Surrogate-model predictions

{"formula": "YRh2(110) on a SrO(100) substrate", "xc": "ML-predicted r2SCAN+rVV10", "remark": "this method failed a lab check: work of separation", "work of separation [J/m²]": 1.59}
{"formula": "Pd3Sn(111) on a TaIr3(110) substrate", "xc": "ML-predicted r2SCAN+rVV10", "work of separation [J/m²]": 3.7}
{"formula": "In(110) on a WP2(010) substrate", "xc": "ML-predicted r2SCAN+rVV10", "work of separation [J/m²]": 1.34}
{"formula": "Re(10-10) on a SmSI(0001) substrate", "xc": "ML-predicted r2SCAN+rVV10", "remark": "this method failed a lab check: work of separation", "work of separation [J/m²]": 0.47}
{"formula": "KPrS2(0001) on a Ge(111) substrate", "xc": "ML-predicted r2SCAN+rVV10", "work of separation [J/m²]": 0.36}
{"formula": "Pb(111) on CaWO4(001) (scheelite structure)", "xc": "ML-predicted r2SCAN+rVV10", "remark": "this method failed a lab check: a work of adhesion's change between two substrates", "work of separation [J/m²]": 0.31}
{"formula": "ZrMo2O8(20-1) on a BaAu2P4(011) substrate", "xc": "ML-predicted r2SCAN+rVV10", "work of separation [J/m²]": 0.84}
{"formula": "PaAs(100) on a CaCd2P2(10-11) substrate", "xc": "ML-predicted r2SCAN+rVV10", "remark": "this method failed a lab check: work of separation", "work of separation [J/m²]": 1.29}